Source of all values: a machine-learned model estimating the named method's output, not calculations or measurements. Some random noise has been added.

For an interstitial Zr atom adjacent to the Ta_i defect in wurtzite AlN, we find the surrogate HSE06 binding energy (energy released when two neutral defects form a neutral pair) to be about 1.82 eV.
[surrogate HSE06] The pair binding energy (neutral charge states, negative if unbound) for zinc-blende GaSb with a vacancy on the Sb sublattice sitting right next to the C_i defect is 3.44 eV.
Surrogate HSE06 predicts the pair stabilization energy (energy saved by combining two neutral defects into a neutral complex) for a complex of Ba at a site normally held by Ge and interstitial Co at nearest-neighbour separation in SiGe to be 2.7 eV.
The relaxed separation work (lower of the values for leaving the impurity on the film or on the substrate) obtained with surrogate r2SCAN for Ag(111) deposited over B at a dose of 5.9e14 cm^-2 on C-ended WC(0001) (tungsten carbide structure) (remark: not checked against measurements) is about 1.3 J/m².
